Approximate values from a learned model

ML-r2SCAN meta-GGA run on indium tantalum sulfide InTaS4 in No. 82, Ta and S on each other's sites, charge: 0 finished: defect formation energy E_form of a closely spaced antisite pair = 7.3 eV
ML-r2SCAN+rVV10 run on AsNbS3 in No. 11 finished: compression modulus = 36 GPa